## amorphous Ba0.43Si0.38Zr0.19Ox
ML-r²SCAN+rVV10 results
remark: a learned potential made the glass
formation energy: -3.31 eV/atom

## amorphous Al0.57Nb0.43Ox
ML-r²SCAN+rVV10 results
remark: a learned potential made the glass
formation energy: -3.03 eV/atom

## amorphous Mg58Y27In15 oxide
ML-r²SCAN+rVV10 results
remark: a learned potential made the glass
formation energy: -2.93 eV/atom

## amorphous Sb50Zn23Te18Se9
ML-r²SCAN+rVV10 results
remark: a learned potential made the glass
formation energy: -0.09 eV/atom

## amorphous Al48P44Si8 oxide
ML-r²SCAN+rVV10 results
remark: a learned potential made the glass
formation energy: -2.82 eV/atom

## amorphous Hf0.43Sc0.23Zr0.2Y0.14Ox
ML-r²SCAN+rVV10 results
remark: a learned potential made the glass
formation energy: -3.76 eV/atom

## amorphous Hf0.7Nb0.21P0.09Ox
ML-r²SCAN+rVV10 results
remark: a learned potential made the glass
formation energy: -3.41 eV/atom

## amorphous Si-Mg-O-N (cation ratio Si:Mg = 62:38, N/(N+O) = 0.41)
ML-r²SCAN+rVV10 results
remark: a learned potential made the glass
formation energy: -2.17 eV/atom

## amorphous ZrTiHfOx (Zr:Ti:Hf = 41:33:26)
ML-r²SCAN+rVV10 results
remark: a learned potential made the glass
formation energy: -3.57 eV/atom

## Ni–Ti–B glass (43 at.% Ni, 38 at.% Ti and 19 at.% B)
ML-DFT (r2SCAN) results
remark: a learned potential made the glass
formation energy: -0.35 eV/atom

## amorphous Co30Ni40P30
ML-DFT (r2SCAN) results
remark: a learned potential made the glass
formation energy: -0.32 eV/atom

## Ni–Si–P glass (66 at.% Ni, 6 at.% Si and 28 at.% P)
ML-DFT (r2SCAN) results
remark: a learned potential made the glass
formation energy: -0.40 eV/atom

## amorphous Zr–Si–B–H (32 at.% Zr, 11 at.% Si, 52 at.% B and 5 at.% H, 2.748 g/cc)
ML-r²SCAN+rVV10 results
remark: a learned potential made the glass
formation energy: -0.22 eV/atom

## amorphous La94Si6 oxynitride with 18% N
ML-r²SCAN+rVV10 results
remark: a learned potential made the glass
formation energy: -3.19 eV/atom

## amorphous Hf–Ge–As (30 at.% Hf, 34 at.% Ge and 36 at.% As)
ML-r²SCAN+rVV10 results
remark: a learned potential made the glass
formation energy: -0.44 eV/atom

## amorphous Hf0.71Lu0.24Zr0.05Ox
ML-r²SCAN+rVV10 results
remark: a learned potential made the glass
formation energy: -3.75 eV/atom

## amorphous Sb50Ge15Se35
ML-r²SCAN+rVV10 results
remark: a learned potential made the glass
formation energy: -0.03 eV/atom

## Fe–Cu–P glass (74 at.% Fe, 11 at.% Cu and 15 at.% P)
ML-DFT (r2SCAN) results
remark: a learned potential made the glass
formation energy: -0.03 eV/atom

## amorphous Hf0.71Al0.24Si0.05Ox
ML-r²SCAN+rVV10 results
remark: a learned potential made the glass
formation energy: -3.58 eV/atom

## Ta–Co–B glass (73 at.% Ta, 6 at.% Co and 21 at.% B)
ML-DFT (r2SCAN) results
remark: a learned potential made the glass
formation energy: -0.09 eV/atom

## amorphous C:H (12 at.% H, 2.424 g/cc)
ML-r²SCAN+rVV10 results
remark: a learned potential made the glass
formation energy: 0.50 eV/atom

## amorphous Si0.442C0.558:H (14 at.% H, 3.639 g/cc)
ML-r²SCAN+rVV10 results
remark: a learned potential made the glass
formation energy: 0.20 eV/atom

## Mg–Y–Si–B glass (61 at.% Mg, 13 at.% Y, 9 at.% Si and 17 at.% B)
ML-DFT (r2SCAN) results
remark: a learned potential made the glass
formation energy: -0.02 eV/atom

## amorphous Si0.67P0.33Ox
ML-r²SCAN+rVV10 results
remark: a learned potential made the glass
formation energy: -2.71 eV/atom